## Li2RbAsS4 (I-42m, #121), 300 K
ML-r2SCAN+rVV10 results
lattice thermal conductivity κ_pure of isotopically pure material: 1.95 W/(m·K)

## Ag2SiSeS2 (Imm2, #44), 300 K
ML-DFT (r2SCAN) results
lattice thermal conductivity κ_pure of isotopically pure material: 0.51 W/(m·K)

## AgInRh4Se8 (F-43m), at 300 K
ML-DFT (r2SCAN) results
lattice thermal conductivity κ_pure of isotopically pure material: 6.1 W/(m·K)

## KO3 (Aea2, #41)
ML-DFT (r2SCAN) results
r2SCAN-BTE orientationally averaged lattice thermal conductivity at 300 K in the isotopically pure limit: 1.07 W/(m·K)

## Mg2SeO (R-3m, #166), temperature: 300
ML-r2SCAN+rVV10 results
r2SCAN-BTE orientationally averaged lattice thermal conductivity at 300 K in the isotopically pure limit: 6.8 W/(m·K)

## Sr2Si (Pnma, #62)
ML-DFT (r2SCAN) results
r2SCAN-BTE orientationally averaged lattice thermal conductivity at 300 K in the isotopically pure limit: 1.56 W/(m·K)

## La2Sn2H6Os (P31m, #157), 300 K
ML-DFT (r2SCAN) results
lattice thermal conductivity κ_pure of isotopically pure material: 4.5 W/(m·K)

## MoHgSe2 (R3m, #160)
ML-r2SCAN+D4 results
r2SCAN-BTE orientationally averaged lattice thermal conductivity at 300 K in the isotopically pure limit: 3.9 W/(m·K)